Machine-learning estimates (not simulated directly).

With ML-r2SCAN+rVV10, we obtain for Se43Ge33Te24 glass (remark: a learned potential made the glass) an E-modulus of 18.6 GPa.